Predictions of a model fitted to DFT for real and hypothetical materials

## CoNi3GePtBr (R3)
ML-GGA-PBEsol results
estimated energy gap: 0.00 eV

## amorphous tin indium zinc oxide (Sn0.48In0.28Zn0.24O1.62)
ML-r²SCAN results
remark: a learned potential made the glass
static dielectric constant ε_0: 15.2

## rhombohedral GeSb2Te4 (0001) grown on monoclinic AlNbO4 (110)
ML-r2SCAN+rVV10 results
remark: this method failed a lab check
ideal work of separation (W_sep): 0.31 J m-2

## monolayer MoTe2 on Al(100)
ML-r2SCAN+rVV10 results
unrelaxed work of separation W_sep: 0.41 J m-2

## MgB2C2 (Cmce), aluminum dopant on a carbon site (AlC)
ML-r2SCAN with HSE06 band edges results
remark: further charges may be stable
(+/0) thermodynamic transition level above the valence band edge: 1.13 eV

## amorphous Ge26Sb8Se60S6
ML-r2SCAN+rVV10 results
remark: a learned potential made the glass
energy of formation ΔE_f: -0.20 eV per atom

## monoclinic HfZrO4 (001) [ferroelectric hafnia (100)] grown on tetragonal OsAl2 (001)
ML-r2SCAN+rVV10 results
remark: this method failed a lab check
ideal work of separation (W_sep): 2.51 J m-2

## LiNi3AlSe5 (Cm), (010) surface plane
ML-r2SCAN+U results
E_vac − E_VBM: 5.60 eV

## SmTcIr (Imma)
ML-r²SCAN results
remark: 4f levels left out
estimated energy gap: 0.00 eV

## P solute in Al at 650 K
ML-r²SCAN results
Gibbs energy of GB segregation: -0.58 eV

## ordered InAs0.875P0.125 (F-43m), yttrium dopant on an indium site (YIn)
ML-r2SCAN+rVV10 with HSE06 band edges results
remark: further charges may be stable
acceptor ionization energy (0/-): 1.12 eV

## Nb6Mo5Mn (Immm)
ML-r²SCAN results
intraband plasma frequency: 4.80 eV

## KZnAlS3 (I4_1md), calcium dopant on a potassium site (CaK), under the most favorable growth conditions for the defect
ML-r2SCAN+rVV10 with HSE06 band edges results
remark: further charges may be stable
formation energy for E_F in the middle of the band gap: 0.59 eV

## Na3CoF6 (C2/m)
ML-r2SCAN+U and HSE06 results
high-frequency dielectric constant ε_∞: 2.01

## amorphous ZrO2–Re3Os interface
ML-r²SCAN results
remark: a learned potential made the glass
unrelaxed work of separation: 2.72 J m-2

## Ta (110)/delafossite-type PtCoO2 (01−12)
ML-r2SCAN+rVV10 results
remark: this method failed a lab check
separation work: 4.19 J m-2